Properties predicted by machine learning:

We ran ML-DFT (r2SCAN) on ZrRu on AlGaN2(10-10) and found that its interfacial energy is 0.77 J/m2.

We ran ML-DFT (r2SCAN) on Li₂In₃B₉P₁₄ (102) in I4̄2m, no. 121 and found that its valence band maximum below the vacuum level is 4.82 eV.

We ran ML-DFT (r2SCAN) on TaS (tantalum monosulfide) in P6̄m2, no. 187 and found that its shear elastic modulus is 105 GPa.

We ran ML-DFT (r2SCAN) on Re solute in Cu at 900 K and found that its free energy of solute segregation to grain boundaries is -0.26 eV.

When ordered Si₀.₆Sn₀.₄Pd₂ (112̄1) in P6̄m2, no. 187 is calculated with an ML model of the study of adsorption in HSE06 (starting from r2SCAN's structures), the OH adsorption energy (HSE06) is -0.45 eV.

When C₁₅H₁₀IVO₄S in P1̄, no. 2 is calculated with ML-r2SCAN+rVV10, the effective mass of a hole (m*_h) is 10.3 m_e.

We ran ML-r2SCAN and r2SCAN+rVV10 on ordered CdSe₀.₅S₀.₅ in R3m, no. 160 and found that its optical permittivity ε_opt is 6.07.

We ran ML-r2SCAN+rVV10 with HSE06 band edges on a Li dopant on a Mg site in Mg₂Cd₂Te₃Se in C2, no. 5 (remark: further charges may be stable) and found that its trap level E_t − E_v (+1/0) is 0.16 eV.

We ran ML-r2SCAN+U and HSE06 on Ni₂GeO₄ (nickel germanate) in P2₁2₁2, no. 18 and found that its static dielectric constant is 9.0.

When the (100) facet of Pt₂O₃ (platinum(III) oxide) in Ama2, no. 40 is calculated with ML-DFT (r2SCAN), the vacuum work function is 6.29 eV.

When a Li dopant on a Cd site in Cd₄BeSe₅ in I4̄, no. 82 (under the most favorable growth conditions for the defect) is calculated with ML-r2SCAN+rVV10 with HSE06 band edges (remark: further charges may be stable), the formation energy with the Fermi level at midgap is 0.20 eV.

We ran ML-r2SCAN+rVV10 on Re(0001)/CoSi₂(111) (remark: this method failed a lab check) and found that its work of separation is 4.30 J/m2.